Estimated by a model fitted to DFT

Calculations on Pm-3m LaPd3(100) on Fm-3m ZrN(100) with ML-estimated r²SCAN+rVV10 yield a W_sep of 2.71 J/m2.
Calculations on the tantalum(110)–dinickel boride (112) interface with ML-estimated r²SCAN+rVV10 (remark: this method has passed no lab check, and failed one on pairs that react) yield a W_sep of 5.06 J/m2.
With ML-estimated r²SCAN+rVV10, we obtain for Ag3Sn(100)/CuAu3(110) a W_sep of 2.1 J/m2.
Calculations on Cu15Si4(100)/Ta4N5(001) with ML-estimated r²SCAN+rVV10 yield a W_sep of 2.01 J/m2.